According to ML-r2SCAN+rVV10, quasi-harmonic to first order, GaNaSe₂ in I4/mcm, tetragonal has a mean linear thermal expansion at 300 K by r2SCAN of 29.0 10⁻⁶/K.
According to ML-r2SCAN+D4, the (010) surface plane of AlSm₃S₆ in Cmc2₁, orthorhombic (remark: 4f levels left out) has an ionization energy of 6.05 eV.
At the ML-r2SCAN+U+rVV10 level, Sn₁₀Zn₂V₃Ba₅F₄₀ in Ibam, orthorhombic shows an electron effective mass of 1.28 electron masses.
According to ML-r2SCAN, Ru/Ir site exchange in Ru₃Ir in Pnma, orthorhombic (charge: 0) has an energy to exchange two nearby atoms of 0.07 eV.
According to ML-r2SCAN, Ga₅Rh in Pmma, orthorhombic has a phonon-limited resistivity at 300 K of 36.5 μΩ cm.
At the ML-r2SCAN+U+rVV10 level, CrCdTlCl₆ in P312, trigonal shows a hole mass of 1.71 m_e.
According to ML-r2SCAN+rVV10, quasi-harmonic to first order, AlSc₅Ca₂LiGe₅ in C222, orthorhombic has a mean linear thermal expansion at 300 K by r2SCAN of 12.2 10⁻⁶/K.
According to ML-r2SCAN+rVV10, Au(001) on TiSi-terminated Mn5Si3-type Ti₅Si₃(101̄1) (remark: this method failed a lab check) has a work of separation of 3.24 J/m².
According to ML-r2SCAN, a crystalline Pt₃Ta/a-Al₂O₃ gate stack (remark: a learned potential made the glass; this method failed a lab check) has an effective work function of 4.93 eV.
According to ML-HSE06, N on Te's site in Cu2ZnGeTe4 in I-4 (remark: further charges may be stable) has a transition level above valence band (0/-1) of 0.04 eV.
According to ML-r2SCAN, Sr2Au6AlP in R-3m has a plasma frequency of 4.08 eV.
At the ML model of a dielectric-dependent hybrid with spin–orbit coupling level, the PbTi₀.₇₅Sn₀.₂₅O₃/SrHfO₃ heterojunction, pseudomorphic on BiScO₃(001) (remark: this method failed a lab check) shows a hole barrier from the first layer into the second of 1.35 eV.